# Neural-network predictions for real and hypothetical materials (not first-principles results)

Q: What does ML-DFT (r2SCAN) give for La2YAu2 (space group P4/mbm)?
A: The shear modulus is 14.9 GPa.

Q: What does ML-r²SCANh give for SrAg8Hg3Co12Ga8S32 (space group P1)?
A: The formation energy is -0.63 eV/atom.